Machine-learning estimates, not calculations

With ML-HSE06, we obtain for F substituting for O beside As on the Hf site in polar orthorhombic HfO2 (remark: shallow levels aren't counted) a ε(-2/-4) referenced to the valence band edge of 5.39 eV. Calculations on the N_Si-Cu_i pair in diamond cubic Si [Fd-3m] with ML-predicted HSE06 yield a binding energy in the neutral charge state of 1.62 eV. Calculations on Be substituting for Ge complexed with an interstitial vanadium atom in α-quartz germanium(IV) oxide [P3_121] with ML-predicted hybrid DFT (HSE06) (remark: shallow levels aren't counted) yield a (0/-) CTL above the VBM of 4.38 eV. With surrogate HSE06, we obtain for one P atom in place of a host N atom paired with Cl substituting for N at nearest-neighbour distance in wurtzite GaN [P63mc] (remark: shallow levels aren't counted) a thermodynamic charge transition level (+2/0) from the valence band of 2.99 eV. With ML-HSE06, we obtain for migration of the vanadium interstitial in α-quartz silicon dioxide (+1 charge state) a migration barrier of 0.82 eV. Calculations on Ge_Ni bound to a nearest-neighbour Ni vacancy in NiSi2 (fluorite-type) with ML-r2SCAN yield a migration barrier of 3.21 eV. With ML-predicted HSE06, we obtain for a Na_i interstitial beside O at a C site in 3C-SiC a binding energy (positive if they attract) (O_C(+2) + Na_i(+1) → O_C–Na_i(+3)) of -1.01 eV. With surrogate HSE06, we obtain for Cu_int, q = +2 in bixbyite Y2O3 a migration energy of 0.96 eV. With ML-predicted r2SCAN, we obtain for Pd_int in charge state +2 in bulk 2H-WS2 a diffusion barrier of 1.04 eV. Calculations on Ba on In's site next to S on As's site in CuAu-I ordered InGaAs2 (an ordered alloy) with surrogate HSE06 yield a binding energy (positive if they attract) (Fermi level at the valence band's top) of 0.62 eV. Calculations on Cd on Sn's site next to Y on Sn's site in litharge-type SnO with ML-predicted HSE06 (remark: shallow levels aren't counted) yield a +1/-1 transition level relative to the CBM (downward) of 0.41 eV. Calculations on Hf on Ga's site next to interstitial P in 3C-GaP with ML-predicted HSE06 yield a neutral binding energy of 1.97 eV. With ML-predicted HSE06, we obtain for Sb on Ge's site next to interstitial Ni in SiGe, ordered as zinc blende (the real alloy is random) a binding energy associated with Sb_Ge(+1) + Ni_i(0) → Sb_Ge–Ni_i(+1) of 0.01 eV. Calculations on a nearest-neighbor pair of Zn replacing a Ca atom and C in place of one Ca atom in fluorite CaF2 with surrogate HSE06 yield a binding energy, neutral complex from neutral partners of 0.86 eV. Calculations on the first-neighbour pair formed by substitutional Be on the B site and Cd substituting for B in h-BN [P63/mmc] with ML-HSE06 yield a pair binding energy for a Fermi level at mid-gap of -0.56 eV. Calculations on Fe at an interstitial site and a single O atom replacing As on neighbouring sites in cubic BAs [F-43m] with surrogate HSE06 yield a charge-neutral pair binding energy of 1.32 eV. Calculations on a nearest-neighbor pair of Sn substituting for Al and Fe in place of one Al atom in wurtzite AlN [P63mc] with ML-estimated HSE06 (remark: shallow levels aren't counted) yield a thermodynamic charge transition level (0/-2) from the valence band of 4.9 eV. Calculations on a Te_Ge substitution next to substitutional Te on the Ge sublattice in diamond-cubic Ge [Fd-3m] with surrogate HSE06 yield a binding energy of the complex formed via Te_Ge(+2) + Te_Ge(+2) + 2 e⁻ → Te_Ge–Te_Ge(+2) of -0.13 eV. Calculations on P in interstitial configuration carrying total charge -1 in ZnTe (zinc-blende) with ML-predicted r2SCAN yield a migration barrier of 0.67 eV. With ML-HSE06, we obtain for an extra, interstitial H atom paired with a H atom at an interstitial site in bixbyite In2O3 a complex binding energy, H_i(+1) + H_i(+1) → H_i–H_i(+2) of -0.28 eV. Calculations on Fe on Ga's site next to interstitial Fe in zinc-blende GaSb with surrogate HSE06 yield a binding energy at E_F = the valence band's top of 0.49 eV. With estimated r2SCAN, we obtain for interstitial C diffusion in GaAs [F-43m] (zinc-blende, charge -2) a migration barrier of 1.05 eV. Calculations on Cu substituting for Be paired with As occupying one O site at nearest-neighbour distance in wurtzite BeO with estimated HSE06 (remark: shallow levels aren't counted) yield a location of ε(+1/0) above the valence band edge of 2.65 eV. With surrogate HSE06, we obtain for the Br_O-V_Al pair in α-Al2O3 (remark: shallow levels aren't counted) a +3/+2 thermodynamic level (from VBM) of 0.39 eV. With ML-predicted HSE, we obtain for a vacancy of O next to interstitial vanadium (V, which isn't a vacancy) in rhombohedral LaAlO3 [R-3c] (remark: shallow levels aren't counted) a charge-state transition level (+/2+) referenced to the VBM of 3.6 eV. With surrogate r2SCAN, we obtain for As_O with a neighbouring V_O in charge state -1 in bixbyite Sc2O3 an activation energy for migration of 3.67 eV. With ML-HSE06, we obtain for the Li_i defect next to the O-on-C substitution in diamond (C) (remark: shallow levels aren't counted) a thermodynamic charge transition level (+1/0) from the valence band of 2.13 eV. With ML-HSE06, we obtain for the nearest-neighbour pair of one Zn atom in place of a host Hf atom and a single Sn atom replacing Hf in hafnon, HfSiO4 a charge-conserving binding energy for Sn_Hf(0) + Zn_Hf(-2) → Sn_Hf–Zn_Hf(-2) of 0.1 eV. With ML-HSE06, we obtain for the Si-on-O substitution and the Cl-on-O substitution side by side in β-Ga2O3 [C2/m] (remark: shallow levels aren't counted) a +3/+1 level, VBM-referenced of 2.16 eV. Calculations on a V_Zr vacancy beside a C_Zr substitution in monoclinic ZrO2 [P21/c] with ML-estimated HSE06 yield a binding energy with pair and constituents neutral of 1.09 eV. Calculations on a complex of one Sn atom in place of a host Zn atom and W occupying one Zn site at nearest-neighbour separation in zinc-blende ZnSe with ML-estimated HSE06 (remark: shallow levels aren't counted) yield a transition level for +1/0 relative to the VBM of 1.65 eV. Calculations on P(N) diffusing via V(N) in TiN (rock-salt) with ML-predicted r2SCAN yield an energy barrier for diffusion (excluding formation) of 3.82 eV.